## film of Cu(001) on MoSi-terminated Mo3Si(001) (A15 type)
ML-r2SCAN+rVV10 results
remark: this method failed a lab check
work of separation: 3.51 J m⁻²

## Nb2CS2 contact to PdS2 monolayer
ML-r2SCAN+rVV10 with HSE06 band edges results
remark: this method failed a lab check
n-type Schottky barrier height: 1.51 eV

## GaSb/a-La0.9Ca0.1O1.45 interface
ML-r2SCAN with hybrid band edges results
remark: a learned potential made the glass; this method failed a lab check
conduction band discontinuity (barrier for electrons): 2.24 eV

## TaNi2/BP(001) interface
ML-r2SCAN with HSE06 band edges results
remark: this method failed a lab check
n-type Schottky barrier height: 1.26 eV

## Li2VRuH6 [P4/mnc]
ML-r2SCAN+rVV10 results
predicted bandgap: 0.00 eV

## InP–In0.4375Ga0.5625As0.0625P0.4375Sb0.5 heterointerface grown on GaSb(110)
ML-HSE06 with spin–orbit coupling results
remark: this method failed a lab check
VBM of the first layer relative to the second layer: -0.57 eV

## Ge9Se43Te39S9 glass
ML-r2SCAN with HSE06's shift results
remark: a learned potential made the glass; this method failed a lab check
predicted Tauc bandgap Eg: 0.89 eV

## NaCuZrS3 [Cmcm], Mn_Zr
ML-HSE06 hybrid DFT results
remark: further charges may be stable
(0/−) charge transition level above the VBM: 0.10 eV